1. Rb₂Pr₂ThI₁₀Cl₂ [No. 2]: ML-r²SCAN+rVV10 effective mass (holes) 2.87 m_0
2. KAgC₂ [No. 25]: ML-DFT (r2SCAN) effective mass (holes) 0.92 m_0